Estimates for ideal, clean interfaces

[surrogate r2SCAN+rVV10] Im-3m V(111) on P6/mmm LaCu2(10-11): work of separation (WoS) = 2.98 J m⁻²
[surrogate r2SCAN+rVV10] Fm-3m Ag(110) on Pnma Sr3GeO(100) (remark: this method failed a lab check: work of separation): work of separation (WoS) = 1.46 J m⁻²